Estimates for ideal, clean interfaces

At the estimated r²SCAN+rVV10 level, Pmmn Cu3Al(021) on Pmn21 Cu2CdSiSe4(010) (remark: this method failed a lab check: work of separation) shows an interfacial work of separation of 1.03 J m-2.

At the estimated r²SCAN+rVV10 level, C49 ZrSi2(010) on cubic HoTl(111) shows an interfacial work of separation of 2.58 J m-2.

At the estimated r²SCAN+rVV10 level, cubic SrTl(110) on tetragonal TaP(101) shows an interfacial work of separation of 1.88 J m-2.

According to estimated r²SCAN+rVV10, monoclinic TaSb2(10-1) on hexagonal Mg(0001) has an interfacial work of separation of 1.06 J m-2.

According to estimated r²SCAN+rVV10, orthorhombic CaTi2O4(001) on rhombohedral InF3(0001) (remark: this method failed a lab check: work of separation) has an interfacial work of separation of 2.56 J m-2.

According to estimated r²SCAN+rVV10, Pnma BiCuS2(001) on I4/mmm Ba2ZrO4(001) has an interfacial work of separation of 0.62 J m-2.

According to estimated r²SCAN+rVV10, orthorhombic FeAl3Si2(001) on cubic TiPtGe(100) (remark: this method failed a lab check: work of separation) has an interfacial work of separation of 3.37 J m-2.

At the estimated r²SCAN+rVV10 level, P6/mmm LaGa2(10-11) on P4/mmm NbIr(101) shows an interfacial work of separation of 2.8 J m-2.